Machine-learning estimates, not calculations

SrCaGe(001) with a SrCaSn(100) overlayer
functional: ML-estimated r2SCAN+rVV10
work of separation: 0.8 J m-2

Mg2Ge(111) with a Co2AlSi2(0001) overlayer
functional: ML-estimated r2SCAN+rVV10
remark: this method failed a lab check: work of separation
work of separation: 1.4 J m-2

V6Si5(011) with a CoB(210) overlayer
functional: ML-estimated r2SCAN+rVV10
work of separation: 4 J m-2

Hf2Si(001) with an AuZn(110) overlayer
functional: ML-estimated r2SCAN+rVV10
work of separation: 3.8 J m-2

FeSn(20-21) with a Pd7Se4(100) overlayer
functional: ML-estimated r2SCAN+rVV10
work of separation: 2.5 J m-2

MnPt(001) with a Li(100) overlayer
functional: ML-estimated r2SCAN+rVV10
work of separation: 2.8 J m-2

BaSb2O6(11-20) with a TiSi2(010) [Fddd] overlayer
functional: ML-estimated r2SCAN+rVV10
remark: this method failed a lab check: work of separation
work of separation: 2.8 J m-2

Nb4N5(100) with a Zn(10-10) overlayer
functional: ML-estimated r2SCAN+rVV10
work of separation: 1.6 J m-2

Pbcn AlTaO4(010) on F-43m GaN(110)
functional: ML-estimated r2SCAN+rVV10
work of separation: 1.7 J m-2

Cu(110) with a Ni3B(001) overlayer
functional: ML-estimated r2SCAN+rVV10
work of separation: 3.7 J m-2

PtCoO2(11-20) with an Os(0001) overlayer
functional: ML-estimated r2SCAN+rVV10
work of separation: 3.2 J m-2

Fm-3m Rh2P(110) on R32 Ni3S2(10-11)
functional: ML-estimated r2SCAN+rVV10
work of separation: 1.9 J m-2

I4122 CdAs2(100) on P63/mmc GaS(0001)
functional: ML-estimated r2SCAN+rVV10
work of separation: 0.3 J m-2

ZrTe3(001) with a LaMg3(100) overlayer
functional: ML-estimated r2SCAN+rVV10
work of separation: 1.6 J m-2

Ca3WO6(10-1) with a SnO2(100) overlayer
functional: ML-estimated r2SCAN+rVV10
work of separation: 2.4 J m-2

I4/mmm HfH2(101) on R-3m KYS2(10-14)
functional: ML-estimated r2SCAN+rVV10
remark: this method failed a lab check: work of separation
work of separation: 0.7 J m-2

PtGeSe(100) with a Ti3InN(100) overlayer
functional: ML-estimated r2SCAN+rVV10
remark: this method failed a lab check: work of separation
work of separation: 2.6 J m-2

TlCl(110) with a HfGe2(021) overlayer
functional: ML-estimated r2SCAN+rVV10
remark: this method failed a lab check: work of separation
work of separation: 0.5 J m-2

Y4C5(110) with a CoPt(100) overlayer
functional: ML-estimated r2SCAN+rVV10
work of separation: 3.2 J m-2

YPt3(100) with a Be(10-11) overlayer
functional: ML-estimated r2SCAN+rVV10
work of separation: 4.8 J m-2

YGe(001) with a VB2(10-11) overlayer
functional: ML-estimated r2SCAN+rVV10
work of separation: 2.5 J m-2

Dy(0001) with a SrPd5(0001) overlayer
functional: ML-estimated r2SCAN+rVV10
work of separation: 4.2 J m-2

TaB2(10-11) with a NdHg(100) overlayer
functional: ML-estimated r2SCAN+rVV10
work of separation: 2.7 J m-2

Co2MnAl(100) with a Dy(10-10) overlayer
functional: ML-estimated r2SCAN+rVV10
work of separation: 3.4 J m-2